# Predictions of a model fitted to DFT for known or invented materials (not first-principles results)

the AuIn2 (111)–monolayer MoTe2 interface was studied in ML-r²SCAN+rVV10 with HSE06 band edges (remark: this method failed a lab check), where its n-type barrier height equals 0.5 eV.
Within ML-r²SCAN+U, nickel(II) titanate (space group Cmcm, orthorhombic) (remark: without LO-TO splitting) is found to have a highest-frequency Γ mode without LO–TO splitting of 768 cm⁻¹.
A single Am ↔ Ba site swap in Fr2Ba2Am2Mn3O13 (space group I4/mmm, tetragonal) (charge: 0) was studied in ML-r2SCAN, where its total energy change on exchanging the positions of two nearby atoms equals 2.1 eV.
Within ML-r2SCAN, glassy Ge0.47Si0.34B0.19Ox (remark: a learned potential made the glass) is found to have an ε(0) of 4.6.